Properties predicted by machine learning for known or invented materials (not calculations).

crystal, space group, system, theory, electron affinity [eV]
Na4O12RaU3(100) surface, "Im-3m, no. 229", from the bulk band edges, ML-r2SCAN, 2.28
PbSe4Sn3(102) surface, "I-42m, no. 121", from the bulk band edges, ML-r2SCAN, 3.87
Nb2NiO6(01-1) surface, "P1, no. 1", from the bulk band edges, ML-r²SCAN+U, 4.84
C12H8CoN4O2(011) surface, "P21/c, no. 14", from the bulk band edges, ML-r2SCAN, 3.81
Ba2Se4Zr(110) surface, "I4/mmm, no. 139", from the bulk band edges, ML-r²SCAN+rVV10, 5.01
AlBCuSe3(010) surface, "Cm, no. 8", from the bulk band edges, ML-r2SCAN, 3.63
ClOSc(100) surface, "P21/c, no. 14", from the bulk band edges, ML-r2SCAN, 3.45
Pb3S11Sn2Zn4(001) surface, "I-4m2, no. 119", from the bulk band edges, ML-r²SCAN+rVV10, 3.58
Ga2P4Sr3(110) surface, "Pnnm, no. 58", from the bulk band edges, ML-r²SCAN+rVV10, 2.34
Ca2Cd2Se5Zn(1110) surface, "I-4m2, no. 119", from the bulk band edges, ML-HSE06, 3.66
PSeAs, C2/m, "(001) surface, from the bulk band edges", ML-HSE06, 4.34
Bi2MoO6(001) surface, "C2/m, no. 12", from the bulk band edges, ML-HSE06, 4.32
Be2ZnSe3, Pm, "(10-1) surface, from the bulk band edges", ML-r2SCAN, 2.75
(Br3O)2SeF6, C2/c, "(20-1) surface, from the bulk band edges", ML-HSE06, 5.21
Bi4O11Sb2(010) surface, "P-1, no. 2", from the bulk band edges, ML-r2SCAN, 3.01
PSbSnZn(110) surface, "Cc, no. 9", from the bulk band edges, ML-r²SCAN+rVV10, 4.04
Sr2Sc2O5, P-3m1, "(01-11) surface, from the bulk band edges", ML-HSE06, 0.32
CaFe3Ge4O12(211) surface, "Im-3, no. 204", from the bulk band edges, ML-r²SCAN+U, 3.64
AlCu3In2O6(10-12) surface, "P63/mcm, no. 193", from the bulk band edges, ML-r²SCAN+U, 3.83
Al2IrO6Sn(01-12) surface, "R-3, no. 148", from the bulk band edges, ML-r2SCAN, 3.80
NbS6SbTi(010) surface, "P-1, no. 2", from the bulk band edges, ML-r2SCAN, 5.44
Ca5O6Sr(010) surface, "C2/m, no. 12", from the bulk band edges, ML-r2SCAN, 0.03
AuF5Sr(010) surface, "P212121, no. 19", from the bulk band edges, ML-r²SCAN+U, 5.79
CaO6Sb2(013) surface, "Pnma, no. 62", from the bulk band edges, ML-HSE06, 4.40
AgNaRbS4Tl(010) surface, "Cm, no. 8", from the bulk band edges, ML-r2SCAN, 3.69
Ba4O10Ti3(010) surface, "Cmce, no. 64", from the bulk band edges, ML-HSE06, 0.51
Ba2Zn2ClF7, P21/m, "(001) surface, from the bulk band edges", ML-HSE06, 1.52
ZnGeAs2, I-42d, "(001) surface, from the bulk band edges", ML-r2SCAN, 4.46
Na4Li6TiO7, C2221, "(100) surface, from the bulk band edges", ML-HSE06, -0.59
As4Sn3(102) surface, "I-42m, no. 121", from the bulk band edges, ML-r2SCAN, 4.55
Ge2SSe(103) surface, "I-42d, no. 122", from the bulk band edges, ML-r2SCAN, 3.85
BaGeHfO5(310) surface, "C2/c, no. 15", from the bulk band edges, ML-r2SCAN, 2.54